Surrogate-model predictions

compound & space group & system & method & remark & result \\
\hline
C & Fd-3m & Re migration by the interstitial mechanism, diamond-cubic, charge 0 & surrogate r2SCAN & - & migration barrier 2.86 eV \\
diamond cubic elemental silicon & - & Si-C pair (Si_i–C_Si) & ML-HSE06 & - & binding energy (positive if bound) for (C_Si–Si_i)[0] from C_Si[0] + Si_i[0] 1.39 eV \\
zinc-blende GaAs & F-43m & Hf on Ga's site next to In on Ga's site & estimated HSE06 & - & binding energy (positive if bound) for (Hf_Ga–In_Ga)[+] from Hf_Ga[+] + In_Ga[0] 0.01 eV \\
α-quartz silicon(IV) oxide & - & Nb-Na pair (NbSi–NaSi) & surrogate HSE06 & - & binding energy (positive if bound) for (Na_Si–Nb_Si)[2+] from Na_Si[+] + Nb_Si[+] 0.51 eV \\
germanium-I & - & Fe-As pair (Fe_i–As_Ge) & estimated HSE06 & - & binding energy (positive if bound) for neutral defects 0.04 eV \\
4H-carborundum & P6_3mc & C-Ag pair (C_i–Ag_Si) & estimated HSE06 & - & binding energy (positive if bound) for (Ag_Si–C_i)[+] from Ag_Si[−] + C_i[2+] 2.66 eV \\
β-gallium sesquioxide & - & Li-Ga pair (Li_i–Ga_i) & surrogate HSE06 & - & binding energy (positive if bound) for Fermi level at the host's own trapped hole's level -0.84 eV \\
alpha-quartz GeO2 & P3121 & interstitial Li next to interstitial O & estimated HSE06 & shallow levels aren't counted & (+/0) thermodynamic transition level below the conduction band edge 2.68 eV \\
2H-WS2 & P63/mmc & N on S's site next to Y on W's site & surrogate HSE06 & shallow levels aren't counted & (0/−) thermodynamic transition level above the valence band edge 0.36 eV \\
m-hafnium(IV) oxide & - & N-Li pair (N_i–Li_i) & ML-HSE06 & - & binding energy (positive if bound) for (Li_i–N_i)[0] from Li_i[+] + N_i[−] 0.64 eV \\
wurtzite gallium mononitride & - & Re-O pair (ReGa–ON) & estimated HSE06 & shallow levels aren't counted & (+/0) thermodynamic transition level above the valence band edge 2.32 eV \\
rhombohedral yttrium oxide fluoride & - & Mn_i diffusion, charge state +2 & ML-HSE06 & - & migration barrier 2.03 eV \\
zinc-blende CdTe & F-43m & Ti on Cd's site next to interstitial Co & ML-predicted HSE06 & shallow levels aren't counted & (2+/+) thermodynamic transition level above the valence band edge 0.41 eV \\
zincblende boron nitride & - & Lu_i diffusion, charge state +3 & estimated HSE06 & - & migration barrier 2.61 eV \\
hafnium zirconate (HfZrO4) & Pc & Sc-In pair (ScHf–InZr), atomically ordered alloy & ML-predicted HSE06 & shallow levels aren't counted & (0/2−) thermodynamic transition level above the valence band edge 1.16 eV \\
rocksalt magnesium monoxide & - & Li-As pair (LiMg–AsO) & ML-predicted HSE06 & - & binding energy (positive if bound) for (As_O–Li_Mg)[+] from As_O[2+] + Li_Mg[−] 1.83 eV \\